## Ca4Zn4H16SeSO14 (P3m1)
ML-r2SCAN+rVV10 results
net moment: 0.00 μB/atom

## Y3ScW4N12 (#11)
ML-r²SCAN results
net moment: 0.00 μB/atom

## K2Y2SnS6 (#15)
ML-r²SCAN results
net moment: 0.00 μB/atom

## Mg3Tl2Se6 (#164)
ML-r²SCAN results
net moment: 0.00 μB/atom

## Ba5OBr3 (#160)
ML-r²SCAN results
net moment: 0.01 μB/atom

## Na2ZnBr4 (#65)
ML-r2SCAN+U+rVV10 results
net moment: 0.00 μB/atom

## MgSr11Lu24O48 (#44)
ML-r²SCAN results
net moment: 0.00 μB/atom

## MgZn5As4 (#88)
ML-r2SCAN+rVV10 results
net moment: 0.00 μB/atom